Q: What does ML-DFT-r2SCAN give for amorphous Al$_{2}$O$_{3}$ with a largely disordered CuHf metal gate, with 2 interfacial O atoms per nm² (remark: a learned potential made the glass; this method failed a lab check)?
A: The gate electrode EWF is 3.69 eV.

Task: estimate the ML-DFT-r2SCAN result for amorphous ZrO$_{2}$ with a BiBa metal gate (remark: a learned potential made the glass; this method failed a lab check).
Answer: gate electrode EWF 3.61 eV

Q: What does ML-DFT-r2SCAN give for amorphous Al$_{2}$O$_{3}$ with a crystalline ZrAlC$_{2}$ metal gate (remark: a learned potential made the glass; this method failed a lab check)?
A: The gate electrode EWF is 3.54 eV.

Q: What does ML-DFT-r2SCAN give for amorphous ZrO$_{2}$ with a crystalline BeCr metal gate (remark: a learned potential made the glass; this method failed a lab check)?
A: The gate electrode EWF is 3.89 eV.

Q: What does ML-DFT-r2SCAN give for amorphous HfO$_{2}$ with an AgRu metal gate, with 7 interfacial O atoms per nm² (remark: a learned potential made the glass; this method failed a lab check)?
A: The gate electrode EWF is 5.45 eV.

Task: estimate the ML-DFT-r2SCAN result for Sc3Y on amorphous Al2O3 (remark: a learned potential made the glass; this method failed a lab check).
Answer: gate electrode EWF 3.41 eV

Q: What does ML-DFT-r2SCAN give for Ru3Lu on amorphous Al2O3 (remark: a learned potential made the glass; this method failed a lab check)?
A: The gate electrode EWF is 3.87 eV.

Task: estimate the ML-DFT-r2SCAN result for amorphous Al$_{2}$O$_{3}$ with a crystalline NbTaC$_{2}$ metal gate, with 7 interfacial O atoms per nm² (remark: a learned potential made the glass; this method failed a lab check).
Answer: gate electrode EWF 4.53 eV

Q: What does ML-DFT-r2SCAN give for amorphous HfO$_{2}$ with a crystalline NbAlN$_{2}$ metal gate (remark: a learned potential made the glass; this method failed a lab check)?
A: The gate electrode EWF is 3.92 eV.

Q: What does ML-DFT-r2SCAN give for amorphous Al$_{2}$O$_{3}$ with a GaZr metal gate, with 4.5 interfacial O atoms per nm² (remark: a learned potential made the glass; this method failed a lab check)?
A: The gate electrode EWF is 4.05 eV.

Q: What does ML-DFT-r2SCAN give for amorphous HfSiO$_{4}$ with an IrNi metal gate (remark: a learned potential made the glass; this method failed a lab check)?
A: The gate electrode EWF is 4.83 eV.

Q: What does ML-DFT-r2SCAN give for largely disordered NiSc on amorphous ZrO2 (remark: a learned potential made the glass; this method failed a lab check)?
A: The gate electrode EWF is 3.54 eV.